Learned estimates of DFT results for real and hypothetical materials

With ML-r²SCAN, we obtain for Cu2BiS3 [R-3] a plasma frequency ωp of 2.2 eV. Calculations on the (20-5) surface of Ni3Sn4 [C2/m] with ML-r²SCAN yield an electron work function of 4.4 eV.